{"compound": "(010)-oriented CsHg5F11 surface", "space_group": "No. 12", "system": "from the bulk band edges", "method": "ML-DFT-HSE06", "ionization potential [eV]": 8.31}
{"compound": "CaSnO3/BaZrO3 interface on NaTaO3(001)", "method": "an ML model of a dielectric-dependent hybrid + spin-orbit coupling", "remark": "this method failed a lab check", "conduction band offset of the second layer with respect to the first layer [eV]": 0.48}
{"compound": "glassy germanium-silicon-antimony-tellurium-sulfur (20 at.% Ge, 10 at.% Si, 11 at.% Sb, 47 at.% Te and 12 at.% S)", "method": "an ML model of a learned potential", "mass density ρm [g/cc]": 4.76}
{"compound": "Y3Rh2Al3O12", "space_group": "No. 230", "method": "ML-r²SCAN+U", "hole effective mass [m_e]": 4.1}
{"compound": "Pr2MgFeO6", "space_group": "No. 225", "method": "ML-r²SCAN+U", "shear modulus [GPa]": 88}
{"compound": "glassy Sc29.9Hf4.2Si2.3Zr1.9O61.7", "method": "ML-r²SCAN+rVV10", "remark": "a learned potential made the glass", "material density [g/cc]": 4.60}
{"compound": "(21-34)-oriented CoW surface", "space_group": "No. 148", "method": "ML-DFT-PBEsol", "work function [eV]": 4.70}
{"compound": "Ni2PdSi", "space_group": "I4/mmm", "system": "(116) surface", "method": "an ML model of the study of adsorption in HSE06 (starting from r²SCAN's structures)", "H adsorption energy (HSE06) [eV]": -0.72}